A fitted model's guesses for materials that may not exist (not simulated directly).

Compound, Method, Remark, Effective work function [eV]
SbW gate on amorphous Al2O3, ML-r2SCAN, a learned potential made the glass; this method failed a lab check, 4.61
"crystalline Nb3Pt gate on amorphous Al2O3, with 4.5 O/nm² at the interface", ML-r2SCAN, a learned potential made the glass; this method failed a lab check, 4.25
"crystalline Mo3WC4 gate on amorphous ZrO2, with 2 O/nm² at the interface", ML-r2SCAN, a learned potential made the glass; this method failed a lab check, 4.52
Zn3Lu on amorphous Al2O3 with 4.5 O/nm² between them, ML-r2SCAN, a learned potential made the glass; this method failed a lab check, 3.94
largely disordered NbPt gate on amorphous ZrO2, ML-r2SCAN, a learned potential made the glass; this method failed a lab check, 4.04
crystalline Ti3Nb gate on amorphous HfSiO4, ML-r2SCAN, a learned potential made the glass; this method failed a lab check, 3.97
Fe3Ir gate on amorphous SiO2, ML-r2SCAN, a learned potential made the glass; this method failed a lab check, 4.34
crystalline MoAlC2 gate on amorphous HfO2, ML-r2SCAN, a learned potential made the glass; this method failed a lab check, 3.87
"Al3Re gate on amorphous Al2O3, with 7 O/nm² at the interface", ML-r2SCAN, a learned potential made the glass; this method failed a lab check, 3.65
Mo3Mn gate on amorphous ZrO2, ML-r2SCAN, a learned potential made the glass; this method failed a lab check, 4.02
largely disordered Pb3Al gate on amorphous HfSiO4, ML-r2SCAN, a learned potential made the glass; this method failed a lab check, 4.14
IrNb gate on amorphous ZrO2, ML-r2SCAN, a learned potential made the glass; this method failed a lab check, 4.11
HfNi gate on amorphous ZrO2, ML-r2SCAN, a learned potential made the glass; this method failed a lab check, 3.73
"crystalline Ag3Ni gate on amorphous Al2O3, with 2 O/nm² at the interface", ML-r2SCAN, a learned potential made the glass; this method failed a lab check, 5.23
"crystalline Mo3TaC4 gate on amorphous Al2O3, with 4.5 O/nm² at the interface", ML-r2SCAN, a learned potential made the glass; this method failed a lab check, 4.39
crystalline NiPt gate on amorphous ZrO2, ML-r2SCAN, a learned potential made the glass; this method failed a lab check, 4.93